Within ML-r²SCAN+rVV10, the (100) surface plane of VMn3S4 (#221) is found to have a surface formation energy of 0.74 J/m2.